These calculated values have been blurred a little, so none is exact.

Approximate r²SCAN predicts the E_bind ((Se_Si-Si_i)⁰ formed from Se_Si⁰ + Si_i⁰, > 0 is attractive) for Se on Si's site next to interstitial Si in diamond cubic Si (Fd-3m) (remark: Se_Si–Si_i(0) has rearranged away from the named sites) to be about 3.0 eV.
For reference, the approximate r²SCAN E_bind ((Si_Ga-v_Ga)⁻ formed from Si_Ga⁺ + v_Ga²⁻, > 0 is attractive) for the Si–vacancy complex (Si_Ga–v_Ga) in zinc-blende GaAs (remark: v_Ga can rearrange into a lower defect) is 0.30 eV.
Result for La on Zr's site next to Sr on Zr's site in monoclinic ZrO2 (P21/c), approximate HSE level, E_bind (Fermi energy at the conduction band edge, > 0 is attractive): about -0.2 eV.
Result for the C–Mg complex (C_O–Mg_Si) in α-quartz SiO2 (P3_221, #154) (remark: C_O–Mg_Si(+1) may not be converged), approximate HSE level, E_bind ((C_O-Mg_Si)⁺ formed from C_O²⁺ + Mg_Si⁻, > 0 is attractive): about 7.71 eV.
The approximate HSE functional places the E_bind (Fermi energy at mid-gap, > 0 is attractive) for the Ag–Mg complex (Ag_Zn–Mg_Zn) in B4 ZnO at -0.2 eV.
The approximate PBE0 data give the E_bind ((Ge_Si-O_i)⁻ formed from Ge_Si⁰ + O_i⁻, > 0 is attractive) for Ge on Si's site next to interstitial O in alpha-quartz SiO2 (P3221) as about 0.08 eV.
In the approximate PBE0 description of C on Al's site next to Hf on Al's site in alpha-Al2O3 (R-3c) (remark: C_Al–Hf_Al(-3) has rearranged away from the named sites; the host may rearrange around C_Al–Hf_Al(-3); the host may rearrange around C_Al(-3)), the E_bind ((C_Al-Hf_Al)³⁻ formed from C_Al³⁻ + Hf_Al⁰, > 0 is attractive) is about 3.2 eV.
System: the Ca–vacancy complex (Ca_Y–v_O) in cubic Y2O3; functional: approximate HSE; E_bind (Fermi energy at the conduction band edge, > 0 is attractive): -0.44 eV.
The approximate r²SCAN E_bind ((Ge_Si-O_i)⁻ formed from Ge_Si⁰ + O_i⁻, > 0 is attractive) for Ge on Si's site next to interstitial O in α-quartz SiO2 (P3221) is about 0.54 eV.
The predicted E_bind ((Al_Si-La_Hf)⁺ formed from Al_Si⁰ + La_Hf⁺, > 0 is attractive) for Al on Si's site next to La on Hf's site in HfSiO4 (I41/amd) (remark: Al_Si–La_Hf can rearrange into a lower defect), using approximate HSE, is -0.38 eV.
Entry for the Mg–Sn complex (Mg_Zn–Sn_In) in InGaZnO4 (P2/m, #10, compositionally ordered alloy): approximate r²SCAN E_bind ((Mg_Zn-Sn_In)⁺ formed from Mg_Zn⁰ + Sn_In⁺, > 0 is attractive) = -0.01 eV.
Approximate HSE E_bind ((P_C-P_C)⁰ formed from P_C⁰ + P_C⁰, > 0 is attractive) for P on C's site next to P on C's site in C (Fd-3m) (remark: P_C–P_C(0) has rearranged away from the named sites; the host may rearrange around P_C–P_C(0)): about 1.4 eV.
According to approximate HSE, the E_bind (Fermi level at the host's own trapped hole's level, > 0 is attractive) for the F–H complex (F_O–H_i) in cubic Y2O3 equals about -0.6 eV.
